Estimates for ideal, clean interfaces

When Pm-3m CsPbCl3(100) on I-4 ZnGa2Se4(100) is calculated with ML-estimated r2SCAN+rVV10, the work of separation is 0.42 J m⁻².